{"formula": "a-Si₀.₈₈Ta₀.₁₂O₁.₁₁₇N₀.₆₂₈", "xc": "ML-r²SCAN", "remark": "a learned potential made the glass", "ΔE_form [eV/atom]": -2.12}